LaAlO3(110) [Pm-3m] on SrTa2O6(100) [Pnma]; ML-r2SCAN+rVV10 with HSE06 band edges; valence band offset (LaAlO3 relative to SrTa2O6): 0.79 eV